Approximate values: calculated results with some random noise added.

The short answer is that the approximate PBE0 (0/+) defect level above the top of the valence band for the (V_B–Si_B) defect complex in zinc-blende BN is about 1.7 eV.
Here the conduction band lineup (CaZn₂As₂ measured from CuBSe₂) for the CaZn₂As₂(0001) (P-3m1)/CuBSe₂(110) (I-42d) heterointerface is given by approximate r2SCAN+rVV10 with HSE06 band edges as about -0.42 eV.
Question: For Zn0.125Cd0.625Mg0.25Te/In0.875Al0.125Sb on InSb(110), what is the valence band lineup (Zn₀.₁₂₅Cd₀.₆₂₅Mg₀.₂₅Te measured from In₀.₈₇₅Al₀.₁₂₅Sb) in approximate HSE06+SOC? Answer: about -0.72 eV.
When interstitial O at the Si₀.₇₅Ge₀.₂₅/Si(001) interface (1.69×10¹⁴ per cm²) (remark: the alloy is an ordered stand-in; a nearly equal site gives another shift) is treated with approximate HSE06, the energy change on moving the impurity from bulk silicon to the interface is -0.05 eV.
Evaluating the (3-/2-) defect level above the top of the valence band for the (Ge_Al–Ca_Al) defect complex in corundum (Al₂O₃) (remark: some electrons of Ca_Al–Ge_Al(-3) may be the host's own) with approximate HSE06 gives 7.80 eV.
For the (+/2+) defect level above the top of the valence band for the (Zr_Al–Ca_Al) defect complex in AlN, the approximate HSE06 value is -0.5 eV.
Result for the (V_W–C_S) defect complex in 2H-WS₂, approximate r2SCAN level, E_b (positive = bound) for (C_S-V_W)⁰ formed from C_S⁰ + V_W⁰: about 0.56 eV.
The monovacancy formation energy that approximate r2SCAN assigns to migration of the Ti_Ni–V_Ni pair in Ni is about 1.8 eV.
For the Al₀.₇₅Ga₀.₂₅P₀.₆₂₅Sb₀.₃₇₅/In₀.₁₂₅Ga₀.₈₇₅As₀.₅₆₂₅P₀.₄₃₇₅ heterojunction, coherently strained to (001)-oriented GaAs, the approximate HSE06+SOC valence band lineup (Al₀.₇₅Ga₀.₂₅P₀.₆₂₅Sb₀.₃₇₅ measured from In₀.₁₂₅Ga₀.₈₇₅As₀.₅₆₂₅P₀.₄₃₇₅) is 0.48 eV.
In the case of the (Mg_Al–Ca_Al) defect complex in AlN, the E_b (positive = bound) for (Ca_Al-Mg_Al)⁺ formed from Ca_Al⁺ + Mg_Al⁰ from approximate HSE06 is 0.96 eV.
System: F on O's site next to P on Si's site in ZrSiO4 (I41/amd) (remark: some electrons of F_O–P_Si(-4) may be the host's own); functional: approximate HSE06; metastable (4-/3-) defect level below the bottom of the conduction band: about 0.3 eV.
We report the approximate HSE06 E_m along [0 0 1] for Beᵢ diffusion in monoclinic ZrO₂ (P2₁/c, +2 charge state) as 0.72 eV.
For the minimum energy found with respect to the nearest pair for charge -2 and defect–defect distance 4.34 Å of the (N_O–N_O) defect complex in corundum (Al₂O₃), approximate r2SCAN yields -0.2 eV.
The conduction band lineup (GaS measured from SbI₃) obtained with approximate r2SCAN+rVV10 with HSE06 band edges for the 2D heterostructure GaS/SbI₃ is about 0.33 eV.
As for TiN(001) on SiC(110) (zinc blende structure), the n-type Schottky barrier height with approximate r2SCAN+rVV10 with HSE06 band edges comes out at 0.88 eV.
According to approximate r2SCAN+rVV10 with HSE06 band edges, the valence band lineup (Ba₂BiSbO₆ measured from PtAs₂) for the Ba₂BiSbO₆(11-20) (R-3)/PtAs₂(110) (Pa-3) heterointerface equals -0.8 eV.
Within approximate r2SCAN+rVV10 with HSE06 band edges, the conduction band lineup (GeBi₂Te₄ measured from GaS) for GeBi2Te4 on GaS comes to about -0.85 eV.
With exchange and correlation described by approximate HSE06, the (-/0) defect level above the top of the valence band for the Ca_In defect in bixbyite In₂O₃ (Ia-3) is 0.9 eV.
